Surrogate-model predictions

platinum digermanide (010)/LaMg(110) / ML-estimated r2SCAN+rVV10 / work of separation 2.7 J/m²